Predictions of a model fitted to DFT for known or invented materials (not calculations).

According to ML-r2SCAN with HSE06 band edges, a Sb_{N} center in triphosphorus pentanitride (P3N5) (space group C2/c, no. 15) (remark: further charges may be stable) has a (0/1+) CTL above the VBM of 1.17 eV.
According to ML-DD-RSH-CAM, vanadium on the Li site in LiFCdGeS4 (space group I-4, no. 82) (remark: further charges may be stable) has a (0/1+) CTL above the VBM of 3.27 eV.
According to ML-r2SCAN with HSE06 band edges, O on N's site in Na4U3NpN8 (space group R-3m) (remark: further charges may be stable) has a (0/1+) CTL above the VBM of 1.56 eV.
According to ML-HSE06, a Mg_{Cu} center in CuIn3P2Te2 (space group P-4m2, no. 115) (remark: further charges may be stable) has a (0/1+) CTL above the VBM of 0.80 eV.
According to ML-HSE06, Se on B's site in CuBSeS (space group Cc) (remark: further charges may be stable) has a (0/1+) CTL above the VBM of 0.47 eV.
At the ML-r2SCAN with HSE06 band edges level, an Al_{Sc} center in AgScO2 (space group R-3m, no. 166) (remark: further charges may be stable) shows a (0/1+) CTL above the VBM of 0.19 eV.
According to ML-DD-RSH-CAM, Co on Al's site in Zn2AlO2N (space group Cmc21) (remark: further charges may be stable) has a (0/1+) CTL above the VBM of 0.87 eV.
At the ML-HSE06 level, a Sc_{Mg} center in Li2MgF4 (space group Cmmm, no. 65) (remark: further charges may be stable) shows a (0/1+) CTL above the VBM of 7.98 eV.
At the ML-HSE06 level, a Br_{O} center in lithium hexatitanate (Li2Ti6O13) (space group C2/m, no. 12) (remark: further charges may be stable) shows a (0/1+) CTL above the VBM of 3.95 eV.
At the ML-HSE06 level, Pr on Ca's site in SrCa3Ge2 (space group Pmc21) (remark: further charges may be stable; 4f levels left out) shows a (0/1+) CTL above the VBM of 0.79 eV.
According to ML-DD-RSH-CAM, a H_{i} center in silver bismuth selenide (AgBiSe2) (space group R-3m, no. 166) (remark: further charges may be stable) has a (0/1+) CTL above the VBM of 0.64 eV.
At the ML-r2SCAN with HSE06 band edges level, a Be_{Hf} center in hafnium disulfide (HfS2) (space group Fd-3m, no. 227) (remark: further charges may be stable) shows a (0/1+) CTL above the VBM of 0.31 eV.
According to ML-HSE06, a V_{Se} center in SrLiYSe2S (space group Cmcm, no. 63) (remark: further charges may be stable) has a (0/1+) CTL above the VBM of 2.38 eV.
According to ML-HSE06, a Sn_{Bi} center in bismuth germanate (Bi4Ge3O12) (space group I-43d, no. 220) (remark: further charges may be stable) has a (0/1+) CTL above the VBM of 2.20 eV.
According to ML-r2SCAN+rVV10 with HSE06 band edges, Co on Mg's site in Mg4Te3S (space group Pmn21) (remark: further charges may be stable) has a (0/1+) CTL above the VBM of 0.28 eV.
At the ML-r2SCAN level, an O_{Sb} center in Th3Sb4 (space group I-43d, no. 220) (remark: further charges may be stable) shows a (0/1+) CTL above the VBM of 0.28 eV.